Estimates, from a fitted model

# ML-estimated fundamental gap [electron-volts]; ML-estimated shear modulus [gigapascals]; ML-estimated volume per atom [Å³]; ML-estimated highest phonon frequency [cm⁻¹]; ML-estimated Debye temperature [kelvins]
HfTl3As3Pb4S15: 1.68, 13.4, 25.6, 422, 173
Ga2S2.82Se0.18: 2.96, 24.2, 21.8, 406, 301
HoP1.9As0.1BiSe8: 1.29, 14.0, 26.9, 431, 176
Ba2As1.11Sb0.89S5: 1.94, 17.0, 27.6, 402, 217
MgS2: 3.41, 38.6, 18.75, 482, 452
SrK4(BO3)2: 4.93, 18.4, 16.13, 1250, 329
BiGa2Se4: 1.40, 18.5, 26.6, 286, 192
Zn4.26GaSn0.74O7: 3.08, 53, 11.70, 656, 439
Ag1.7Cu0.3NiSnS4: 1.29, 18.8, 21.0, 368, 228
Si0.8Ge0.2O2: 7.33, 39.7, 12.75, 1174, 522
K0.6Rb2.4Li4B7O14: 6.35, 22.4, 11.99, 1542, 401
TiO1.9S0.1: 2.63, 76, 11.30, 805, 641
PZn2BiO6: 3.31, 40.0, 12.43, 1065, 356
CsPbI2.55Br0.45 [Pnma]: 1.93, 6.9, 44.5, 124, 107
Zr6H2O13: 5.08, 79, 11.18, 1424, 541
Na2Mo2O7: 3.50, 22.8, 14.08, 949, 336